Estimates for ideal, clean interfaces

Q: What does ML-predicted r2SCAN+rVV10 give for Bi2MoO6(120) with a platinum(110) overlayer (remark: this method failed a lab check: work of separation)?
A: The interface separation energy is 1.39 J/m2.

Q: What does ML-predicted r2SCAN+rVV10 give for the interface between lithium(110) and Ti-terminated calcium titanate (010) (remark: this method failed a lab check: a work of adhesion's change between two substrates)?
A: The work of interfacial separation per unit area is 1.91 J/m2.

Q: What does ML-predicted r2SCAN+rVV10 give for Gd2BiO2(001) with a MgPd(100) overlayer?
A: The interface separation energy is 2.82 J/m2.

Task: estimate the ML-predicted r2SCAN+rVV10 result for NbBO4(100) with an aluminum(110) overlayer (remark: this method failed a lab check: work of separation).
Answer: interface separation energy 1.56 J/m2

Q: What does ML-predicted r2SCAN+rVV10 give for trigonal silica(10-10) with a hafnium nitride (100) overlayer (remark: this method failed a lab check: work of separation)?
A: The interface separation energy is 2.84 J/m2.

Task: estimate the ML-predicted r2SCAN+rVV10 result for tin(100) with a trinickel silicide (110) overlayer.
Answer: interface separation energy 3.12 J/m2

Task: estimate the ML-predicted r2SCAN+rVV10 result for lanthanum bromide (11-20) with a molybdenum disilicide (001) overlayer (remark: this method failed a lab check: work of separation).
Answer: interface separation energy 0.54 J/m2

Q: What does ML-predicted r2SCAN+rVV10 give for AlInP2(100) [zincblende (110)] with a Ba3As2O8(01-12) overlayer?
A: The interface separation energy is 1.37 J/m2.

Q: What does ML-predicted r2SCAN+rVV10 give for aluminum fluoride (10-11) with a gold(110) overlayer (remark: this method failed a lab check: work of separation)?
A: The interface separation energy is 0.32 J/m2.

Q: What does ML-predicted r2SCAN+rVV10 give for dititanium nitride (110) with a TmAu(100) overlayer?
A: The interface separation energy is 3.58 J/m2.

Q: What does ML-predicted r2SCAN+rVV10 give for yttrium sesquicarbide (110) with a diplatinum silicide (112) overlayer?
A: The interface separation energy is 2.83 J/m2.

Task: estimate the ML-predicted r2SCAN+rVV10 result for the interface between hafnium(0001) and tungsten monoboride (110) (remark: this method has passed no lab check, and failed one on pairs that react).
Answer: work of interfacial separation per unit area 4.81 J/m2

Task: estimate the ML-predicted r2SCAN+rVV10 result for C2/m TaSb2(10-1) on Pbcn AlTaO4(010) (remark: this method failed a lab check: work of separation).
Answer: interface separation energy 0.36 J/m2

Task: estimate the ML-predicted r2SCAN+rVV10 result for platinum digermanide (010) with a dicobalt silicide (001) overlayer.
Answer: interface separation energy 2.77 J/m2

Task: estimate the ML-predicted r2SCAN+rVV10 result for Sc3InN(111) with a ruthenium(10-10) overlayer.
Answer: interface separation energy 4.78 J/m2

Task: estimate the ML-predicted r2SCAN+rVV10 result for beryllium fluoride (10-10) with a pentatantalum trisilicide (110) overlayer (remark: this method failed a lab check: work of separation).
Answer: interface separation energy 1.28 J/m2

Q: What does ML-predicted r2SCAN+rVV10 give for technetium(10-11) with a cobalt disilicide (111) overlayer?
A: The interface separation energy is 4.41 J/m2.

Q: What does ML-predicted r2SCAN+rVV10 give for Pm-3m RbGeI3(100) on R-3m LaCuO2(01-12)?
A: The interface separation energy is 0.43 J/m2.

Q: What does ML-predicted r2SCAN+rVV10 give for calcium orthogermanate (010) with a gallium phosphide (110) overlayer?
A: The interface separation energy is 1.14 J/m2.

Q: What does ML-predicted r2SCAN+rVV10 give for aluminum(100) with an indium(101) overlayer?
A: The interface separation energy is 1.29 J/m2.

Task: estimate the ML-predicted r2SCAN+rVV10 result for the interface between aluminum(111) and Ti-terminated lead titanate (100) (remark: this method failed a lab check: a work of adhesion's change between two substrates).
Answer: work of interfacial separation per unit area 1.27 J/m2

Task: estimate the ML-predicted r2SCAN+rVV10 result for lead sulfide (100) with a titanium diboride (10-12) overlayer (remark: this method failed a lab check: work of separation).
Answer: interface separation energy 2.52 J/m2

Q: What does ML-predicted r2SCAN+rVV10 give for lutetium niobate (010) with a Zn3Mo2O9(001) overlayer?
A: The interface separation energy is 1.27 J/m2.

Task: estimate the ML-predicted r2SCAN+rVV10 result for zirconium(10-10) with a Nb3Te(100) overlayer.
Answer: interface separation energy 4.15 J/m2

Task: estimate the ML-predicted r2SCAN+rVV10 result for Pm-3m CsBr(100) on F-43m InP(110).
Answer: interface separation energy 0.45 J/m2

Q: What does ML-predicted r2SCAN+rVV10 give for dimolybdenum boride (001) with a ditungsten boride (101) overlayer?
A: The interface separation energy is 6.08 J/m2.

Task: estimate the ML-predicted r2SCAN+rVV10 result for Cmc21 MoP2(010) on P63/mmc Ti(10-11).
Answer: interface separation energy 4.71 J/m2

Q: What does ML-predicted r2SCAN+rVV10 give for SrPd5(10-10) with a Cu3Sn(021) overlayer?
A: The interface separation energy is 3.11 J/m2.

Task: estimate the ML-predicted r2SCAN+rVV10 result for silicon carbide (100) (F-43m) with a vanadium phosphide (10-10) overlayer (remark: this method failed a lab check: work of separation).
Answer: interface separation energy 4.49 J/m2

Task: estimate the ML-predicted r2SCAN+rVV10 result for the interface between Al3Sc(111) and quartz-type germanium dioxide (0001) (remark: this method failed a lab check: a work of adhesion's change between two substrates).
Answer: work of interfacial separation per unit area 0.58 J/m2

Task: estimate the ML-predicted r2SCAN+rVV10 result for InGaSb2(100) [zincblende (110)] with a silicon ditelluride (0001) overlayer (remark: this method failed a lab check: work of separation).
Answer: interface separation energy 0.24 J/m2

Q: What does ML-predicted r2SCAN+rVV10 give for the interface between magnesium(0001) and hafnium nitride (110) (remark: this method has passed no lab check, and failed one on pairs that react)?
A: The work of interfacial separation per unit area is 2.22 J/m2.